Calculated results with some random noise added

We ran approximate HSE06 on a complex of sulfur substituting for carbon and an extra, interstitial oxygen atom in 4H-SiC [P63mc] (remark: S_C–O_i(+2) is lower with its parts further apart) and found that its +2/0 thermodynamic level (from VBM) is 1.32 eV.

When Sn on the Si sublattice and N at an interstitial site side by side in silicon is calculated with approximate HSE06, the binding energy associated with Sn_Si(0) + N_i(0) → Sn_Si–N_i(0) is 0.41 eV.